Co$_3$FeMn$_2$Si$_3$ (space group Cmmm)
functional: ML-DFT (r2SCAN)
shear modulus μ: 114 GPa

Ge$_2$O$_3$Sc$_6$Si (space group P$\bar{1}$)
functional: ML-DFT (r2SCAN)
shear modulus μ: 54 GPa

CrTeAt (space group I41md)
functional: ML-hybrid DFT (HSE06)
estimated VBM–CBM gap: 0.6 eV

Sr2Li4Mg3Br2Cl9F3 (space group P-1)
functional: ML-DFT (r2SCAN)
shear modulus μ: 17 GPa

Fe$_2$MgS$_4$ (space group Imma)
functional: ML-DFT (r2SCAN)
electron effective mass m*: 1.8 m₀

a-In$_{0.52}$Sn$_{0.31}$Ga$_{0.17}$O$_{1.655}$
functional: ML-DFT (r2SCAN)
remark: a learned potential made the glass
static relative permittivity ε$_r$: 15

a-Bi$_{17}$S$_{83}$
functional: ML-r²SCAN with HSE06's shift
remark: a learned potential made the glass; this method failed a lab check
estimated Tauc optical gap: 1.8 eV

Rb4Cd4Se3S6O21 (space group P212121)
functional: ML-hybrid DFT (HSE06)
estimated VBM–CBM gap: 5.2 eV